ML MoSSe (Se side down) on an Ir(111) electrode by ML-r²SCAN+rVV10 with HSE06 band edges (remark: this method failed a lab check) → electron barrier 1.02 eV